P63/mmc Mo2GaC(0001) on I41/a PbZrO4(101) was studied in ML-r²SCAN+rVV10, where its minimum atom–atom distance between film and substrate equals 2.0 Å. Within ML-r2SCAN meta-GGA, In4Sc3Sr [R-3m, rhombohedral] is found to have an imaginary part of the relative permittivity at 633 nm of 21. TeHfBi2 [R-3m] was studied in ML-r²SCAN+rVV10, where its absorption cross section per particle volume (C_abs/V) for a small sphere immersed in water, 400 to 700 nm equals 15 μm²/μm³. Sc4Zn18CuSi6Rh3 [P1, triclinic] was studied in ML-r2SCAN meta-GGA, where its net spin moment equals 0.00 μB per atom. TiLiK2O6 [P1, triclinic] was studied in ML-r²SCAN+U shifted to the HSE06 gap, where its refractive index nc at 589 nm equals 1.7. ZrDyCa2Se6 [P21/c, monoclinic] was studied in ML-r²SCAN+rVV10, where its ρ_calc equals 5.2 g/cm^3. Ti2CaO5 [Pmmn, orthorhombic] (T = 300 K) was studied in ML-r²SCAN+U, where its volumetric heat capacity at constant volume equals 2.4 MJ/(m³ K). ZnGa2Se4 [P-42m] was studied in ML-r²SCAN+rVV10 shifted to the HSE06 gap, where its zero-frequency electronic refractive index equals 2.6. TiPt6Si5 [Cmmm] was studied in ML-r2SCAN meta-GGA, where its absorption cross section per particle volume (C_abs/V) for a small sphere immersed in water, 400 to 700 nm equals 12 μm²/μm³. CuHgRuO4 [Imma] was studied in ML-r2SCAN meta-GGA, where its hole effective mass along the c axis equals 3 mₑ. Within ML-r²SCAN+rVV10, NH4O7P2Fe [P-1, triclinic] is found to have an estimated direct gap Eg^dir of 2.4 eV. MnAuP2S8 [P-3, trigonal] was studied in ML-r²SCAN+rVV10, where its transport spin polarisation equals 98 %. Within ML-r2SCAN meta-GGA, Ga4ZnNi2 [R-3m, rhombohedral] is found to have an ε″ (interband, 2 eV) of 13. Pd3Ba2Si5 [Ibam, orthorhombic] was studied in ML-r2SCAN meta-GGA, where its average interband ε₂ between 800 and 2500 nm equals 37. SrCu2Ta2O8 [P21/c, monoclinic] was studied in ML-r2SCAN meta-GGA, where its cv at 298 K equals 0.36 J/(g K). Within ML-r2SCAN meta-GGA, Al4MnTiSi2 [I41/acd, tetragonal] is found to have a plasmonic figure of merit −ε′/ε″ at 633 nm of 0.0. Within ML-r²SCAN shifted to the HSE06 gap, Sc2Mg2Ra4O9 [Fmmm, orthorhombic] is found to have a zero-frequency electronic refractive index of 2.0. the In0.6875Al0.125Ga0.1875As/In0.5Ga0.5As0.625Sb0.375 heterojunction grown on InP(001) was studied in ML-HSE06 with spin–orbit coupling, where its estimated Eg(second layer) equals 0.36 eV. AgCdSBr [P-4m2] was studied in ML-HSE06+D3, where its estimated direct gap Eg^dir equals 2.0 eV. Li2BrCl [P3m1, trigonal] was studied in ML-r²SCAN+rVV10 shifted to the HSE06 gap, where its refractive index at 589 nm (E ⊥ c) equals 1.6. Within ML-r²SCAN+rVV10, amorphous Si63La19Ti18 oxide (remark: a learned potential made the glass) is found to have a cation coordination number (mean) of 4.7. Sc3Tc3Ag3TePd4 [P-3m1] was studied in ML-r2SCAN meta-GGA, where its ρ0 × λ equals 21 ×10⁻¹⁶ Ω m². V2Mo3Ni [Amm2] was studied in ML-r2SCAN meta-GGA, where its R(550 nm) equals 63 %. ThNa3F7 [Cm, monoclinic] was studied in ML-r2SCAN meta-GGA, where its largest longitudinal piezoelectric modulus d equals 9 pC/N. Within ML-r2SCAN meta-GGA, Mn2CaAsN [Cmcm, orthorhombic] is found to have a bulk resistivity times mean free path along the axis where the product is largest of 327 ×10⁻¹⁶ Ω m². Within ML-r2SCAN meta-GGA, IrBiRa2O6 [Fm-3m, cubic] is found to have a spin polarisation P(EF) of -100 %. InHoTbGeTe6 [R-3, rhombohedral] was studied in ML-r²SCAN+rVV10 (remark: 4f levels left out), where its estimated direct gap Eg^dir equals 0.6 eV. Within ML-r2SCAN meta-GGA, Co3AlMgCa2Ge3 [P-4m2, tetragonal] is found to have an αs (opaque sample) of 45 %. In2AgLiS4 [I-4, tetragonal] was studied in ML-r²SCAN shifted to the HSE06 gap, where its optical absorption coefficient for vertical transitions at a wavelength of 589 nm equals 0 per μm. HfRhAs [P-62m] was studied in ML-r2SCAN meta-GGA, where its real part of the dielectric constant at a wavelength of 633 nm equals 10. Within ML-HSE06 hybrid DFT, NiCaF4 [P21/c, monoclinic] is found to have an estimated direct gap Eg^dir of 6.6 eV. Within ML-r2SCAN meta-GGA, ZnAuYGe [F-43m, cubic] is found to have a bare conduction-electron plasma energy Ep of 4.3 eV.